Values estimated by a neural network (not calculations):

Calculations on amorphous Y31Hf30La24Zr15 oxide with ML-r2SCAN+rVV10 (remark: a learned potential made the glass) yield a formation energy relative to the pure elements of -3.8 eV per atom.